{"compound": "tetragonal Y5Au2In", "space_group": "I4/mcm", "method": "ML-r²SCAN", "absorptive part of the interband relative permittivity at 2 eV": 12.6}
{"compound": "tetragonal MoCoZn5", "space_group": "P4/mmm", "method": "ML-r²SCAN", "absorptive part of the interband relative permittivity at 2 eV": 16.4}
{"compound": "orthorhombic YMn6Al6", "space_group": "Imm2", "method": "ML-r²SCAN", "absorptive part of the interband relative permittivity at 2 eV": 20.0}
{"compound": "tetragonal HfPt4Zn2In", "space_group": "P4/mmm", "method": "ML-r²SCAN", "absorptive part of the interband relative permittivity at 2 eV": 16.5}